Surrogate-model predictions

Within surrogate r2SCAN+rVV10, a Ba3V2O8(0001) [R-3m]/B6P(0001) [R-3m] junction is found to have a work of separation W_sep of 0.34 J/m^2. Within surrogate r2SCAN+rVV10, a TaAs(103) [I41md]/PtIn2(111) [Fm-3m] junction is found to have a work of separation W_sep of 1.29 J/m^2. Within surrogate r2SCAN+rVV10, Fm-3m Pt(100) on P-3m1 Ba3MgNb2O9(01-11) (remark: this method failed a lab check: work of separation) is found to have a work of separation W_sep of 1.99 J/m^2. Within surrogate r2SCAN+rVV10, P42/nmc HfO2(001) on C2/c BiVO4(010) is found to have a work of separation W_sep of 2.16 J/m^2.